A fitted model's guesses for materials that may not exist (not first-principles results):

[ML-r2SCAN+rVV10] zinc-blende BN(110) on an Y₆WO₁₂(011̄2) substrate, fit 2 (remark: this method failed a lab check): ideal work of separation = 1.45 J/m2
[ML-r2SCAN+rVV10] TaRu(110) on a NiS(112̄0) substrate (remark: this method failed a lab check): ideal work of separation = 3.64 J/m2